At the ML-r²SCAN+rVV10 with HSE06 band edges level, Pm-3m Ti3AlN(100) on Pm-3m RbAu(110) (remark: this method failed a lab check) shows a ΦBn of -0.18 eV. According to ML-r²SCAN+rVV10 with HSE06 band edges, Fm-3m Al (111) on P-3c1 Mg4Ta2O9 (0001) (remark: this method failed a lab check) has a ΦBn of 2.22 eV. At the ML-r²SCAN+rVV10 with HSE06 band edges level, P6_3/mmc Co (10-11) on P4mm PbTiO3 (100) (remark: this method failed a lab check) shows a ΦBn of 0.61 eV. According to ML-r²SCAN+rVV10 with HSE06 band edges, Fm-3m Al (100) on Pnma NaMgF3 (010) (remark: this method failed a lab check) has a ΦBn of 2.94 eV. According to ML-r²SCAN+rVV10 with HSE06 band edges, P4132 Mo3Al2C(110) on Pmn21 AgCd2GaS4(010) (remark: this method failed a lab check) has a ΦBn of 0.51 eV. According to ML-r²SCAN+rVV10 with HSE06 band edges, P2_1/m Ta2Se3 (10-1) on F-43m SiC (110) (remark: this method failed a lab check) has a ΦBn of 0.65 eV. At the ML-r²SCAN+rVV10 with HSE06 band edges level, P-6m2 WN (0001) on F-43m NbRuSb (110) (remark: this method failed a lab check) shows a ΦBn of 0.22 eV. At the ML-r²SCAN+rVV10 with HSE06 band edges level, Pmmn Ag3Sn(100) on I41/amd In2S3(001) (remark: this method failed a lab check) shows a ΦBn of 0.01 eV.